{"formula": "(101)-oriented V12Sb2Mo2P3 surface", "sg": "Pnnm, no. 58", "xc": "ML-r2SCAN", "surface formation energy [J m-2]": 2.09}
{"formula": "(20-1)-oriented RaGeSb2O8 surface", "sg": "C2/m, no. 12", "case": "from the bulk band edges", "xc": "ML-r2SCAN", "ionization potential [eV]": 7.66}
{"formula": "Sc6MnNb3NiPb", "sg": "P4/mmm", "xc": "ML-r2SCAN", "predicted electronic band gap [eV]": 0.00}
{"formula": "CuInS2(101) (I-42d) deposited on SiGe(110) (F-43m)", "xc": "ML-r2SCAN+rVV10", "remark": "this method failed a lab check", "ideal work of separation [J m-2]": 1.54}
{"formula": "Cr3Cs8TeO16", "sg": "Pm, no. 6", "xc": "ML-r2SCAN+U", "K0 [GPa]": 24.9}
{"formula": "CdBe2Se3", "sg": "Cc", "xc": "ML-r2SCAN", "K0 [GPa]": 68}
{"formula": "Al3Sb on amorphous SiO2", "xc": "ML-r2SCAN", "remark": "a learned potential made the glass; this method failed a lab check", "EWF [eV]": 3.99}
{"formula": "Sr5Cu2N4", "sg": "P4/ncc", "case": "(110) surface", "xc": "ML-r2SCAN", "surface formation energy [J m-2]": 0.68}
{"formula": "non-crystalline gallium-selenium (46 at.% Ga and 54 at.% Se)", "xc": "ML-r2SCAN+rVV10", "remark": "a learned potential made the glass", "Young's modulus of elasticity [GPa]": 44.2}
{"formula": "Ca3Pt on amorphous ZrO2", "xc": "ML-r2SCAN", "remark": "a learned potential made the glass", "work per unit area to separate the interface without relaxation [J m-2]": 2.91}
{"formula": "BiCO3", "sg": "C2/c, no. 15", "xc": "ML-HSE06", "electronic part of the relative permittivity (εel)": 4.37}
{"formula": "MgF2(101) (P4_2/mnm) deposited on Ti4C3(0001) (R-3m)", "xc": "ML-r2SCAN+rVV10", "remark": "this method failed a lab check", "ideal work of separation [J m-2]": 1.75}
{"formula": "non-crystalline Al25.9Y18O36.4N19.6", "xc": "ML-r2SCAN with HSE06's shift", "remark": "a learned potential made the glass; this method failed a lab check", "predicted Tauc band gap [eV]": 4.07}
{"formula": "C7H11KO9S", "sg": "P-1, no. 2", "case": "point defect O_i, in the growth that favours it most", "xc": "ML-r2SCAN with HSE06 band edges", "remark": "further charges may be stable", "formation energy with the Fermi level at midgap [eV]": 1.80}
{"formula": "MgBe2Te6Pt3Se21", "sg": "P-1, no. 2", "xc": "ML-r2SCANh", "static dielectric constant": 18.4}
{"formula": "BL MgGa2Se4", "xc": "ML-r2SCAN+rVV10", "remark": "this method failed a lab check", "W_sep [J m-2]": 0.246}